# ML estimates (not calculations)

[ML-r²SCAN with HSE06 band edges] O-terminated diamond(110)/PtSn2 interface (remark: this method failed a lab check): Ec − EF at the interface = 3.67 eV
[ML-r2SCAN] tetragonal PtZnGa in P4/nmm: K0 = 135 GPa
[ML-r2SCAN] La3Cd on amorphous HfO2 (remark: a learned potential made the glass; this method failed a lab check): effective workfunction Φ_eff = 3.28 eV
[ML-r²SCAN+rVV10] orthorhombic Ca2SiS4 (calcium thiosilicate) in Ama2, (110)-oriented surface: surface energy = 0.58 J/m^2
[ML-r2SCAN] NbPt2Cu in Pmmn: K0 = 245 GPa
[ML-r2SCAN] monoclinic Ca2Ti2TlAg4F19 in P2/m: hole effective mass = 14.8 m0
[ML-r²SCAN+U+rVV10] triclinic NiV2Br12 in P-1 (remark: without LO-TO splitting): highest Γ-point phonon frequency = 319 cm^-1
[ML-r²SCAN+rVV10 with HSE06 band edges] orthorhombic NiSb2(110) on cubic Na2Te(111) (remark: this method failed a lab check): Ec − EF at the interface = 1.60 eV